Properties predicted by machine learning for possibly hypothetical materials (not calculations):

Within ML-HSE06, K3Nd(NbO4)2 (P2_1/m, No. 11) is found to have a high-frequency dielectric constant ε_∞ of 2.97. Within ML-r2SCAN, V2Ge2Se7 (P1, No. 1) is found to have a high-frequency dielectric constant ε_∞ of 9.3. Within ML-HSE06, La2GeB2O8 (Pbcn, No. 60) is found to have a high-frequency dielectric constant ε_∞ of 3.43. Na5AlS4 (P21) was studied in ML-r2SCAN, where its electronic contribution to the dielectric constant from r2SCAN equals 3.35.